Surrogate-model predictions for possibly hypothetical materials (not calculations):

Calculations on V6MoSi(201) (Pm-3, #200) with ML-RPBE yield a carbon adsorption energy calculated with the RPBE functional of 0.64 eV.
Calculations on Ca3Y3Zn18Ag2Bi2(101) (C2/m, #12) with ML-r²SCAN yield a H adsorption energy (r2SCAN) of -0.45 eV.
With ML-RPBE, we obtain for SnZn2(10-10) (P63/mmc, #194) an energy of adsorption of COOH (GGA-RPBE) of 0.01 eV.
With ML-r²SCAN, we obtain for La4ZrTa4Ni3Ir(100) (Fmm2, #42) a H adsorption energy (r2SCAN) of -1.02 eV.
With ML-r²SCAN, we obtain for the (0001) surface of WSi12As6 (R-3) a H adsorption energy (r2SCAN) of -0.27 eV.
With ML-RPBE, we obtain for the (001) surface of RbSc4SnO2Te2 (P4/mmm) an energy of adsorption of H2O (GGA-RPBE) of -0.44 eV.
With ML-r²SCAN, we obtain for the (111) surface of Sc3Pd2Pt (P4/mmm) a H adsorption energy (r2SCAN) of -0.66 eV.
Calculations on the (10-10) surface of CuP (P63/mmc) with ML-BEEF-vdW, on RPBE's structures yield a CO adsorption energy (BEEF-vdW) of -0.22 eV.
Calculations on Zn2InCoO5(10-10) (P63/mmc, #194) with an ML model of the study of adsorption in HSE06+D4 (starting from r2SCAN's structures) yield a H2O adsorption energy (HSE06+D4) of -1.18 eV.
With ML-RPBE, we obtain for Zn8Sn5Au9(10-10) (P-62m, #189) an energy of adsorption of HCOO (GGA-RPBE) of -1.01 eV.
With ML-r²SCAN, we obtain for the (112) surface of Sc5MgZn6 (Immm) an O adsorption energy (r2SCAN) of -3.07 eV.
Calculations on the (001) surface of HfTiCu2 (Pmmn) with ML-RPBE yield an oxygen adsorption energy calculated with the RPBE functional of -2.36 eV.
Calculations on TeFeP(20-21) (P-62m, #189) with an ML model of the study of adsorption in HSE06+D4 (starting from r2SCAN's structures) yield a H2O adsorption energy (HSE06+D4) of -0.67 eV.
With an ML model of the study of adsorption in HSE06+D4 (starting from r2SCAN+rVV10's structures), we obtain for AlPaBr8(101) (Cmcm, #63) a CO adsorption energy (HSE06+D4) of -0.28 eV.
Calculations on CdAlAsS(010) (Pca21, #29) with an ML model of the study of adsorption in HSE06 (starting from r2SCAN's structures) yield a hybrid-DFT (HSE06) adsorption energy for *O of 1.80 eV.
Calculations on the (221) surface of TiV2Sb (P42/mmc) with an ML model of the study of adsorption in HSE06+D4 (starting from r2SCAN's structures) yield an oxygen adsorption energy E_ads at the HSE06-D4 level of -3.28 eV.